{"compound": "C12H8O4Sb2", "space_group": "P-1", "method": "ML-HSE", "estimated band gap with spin-orbit coupling [eV]": 3.32}
{"compound": "Mg4Ga2O7", "space_group": "P21/c", "system": "interstitial Ga, in the growth that favours it most", "method": "ML-r²SCAN with HSE06 band edges", "remark": "further charges may be stable", "formation energy with Fermi level at valence band top (charge 0) [eV]": 6.08}
{"compound": "Sr2IrIn3", "space_group": "P63/mmc", "method": "ML-r²SCAN", "interband ε2 (1.25 eV)": 21.6}
{"compound": "Hf2PtZn3", "space_group": "Cm", "method": "ML-r²SCAN", "states at Fermi level [per eV per atom]": 0.540}
{"compound": "BaLa₂In₂", "space_group": "P4/mbm", "method": "ML-r²SCAN", "resistivity times mean free path along best axis [×10⁻¹⁶ Ω m²]": 18.3}
{"compound": "Ga₆S₇", "space_group": "P2₁/m", "method": "ML-r²SCAN", "estimated least direct gap slope with log volume [eV]": 3.53}
{"compound": "Sc₃In₂Sb₂Mo₆Au₃", "space_group": "R32", "method": "ML-r²SCAN", "states at the Fermi level [per eV per atom]": 0.444}
{"compound": "NbRh₅Cu₂", "space_group": "I4/mmm", "method": "ML-r²SCAN", "bulk over shear modulus": 2.15}
{"compound": "BaPt", "space_group": "P63/mmc", "method": "ML-r²SCAN", "interband ε2 (2 eV)": 6.60}
{"compound": "Co2FePd4", "space_group": "I4/mcm", "method": "ML-r²SCAN", "cohesive energy [eV/atom]": 4.40}
{"compound": "Cs₅SnP₃", "space_group": "Pnma", "method": "ML-r²SCAN+SOC", "valence spin splitting coefficient α [eV Å]": 0.0000}
{"compound": "Ba3WO6", "space_group": "R-3", "method": "ML-r²SCAN", "vibrational free energy (200 K) [meV/atom]": 32.7}